At the ML-DFT-r2SCAN level, the (1 1 1) facet of Ta12O29(PO4) (C2) shows a workfunction of 6.94 eV.
According to ML-DFT-r2SCAN, a (1 0 0)-oriented BaNiSi surface (Cmce) has a workfunction of 1.93 eV.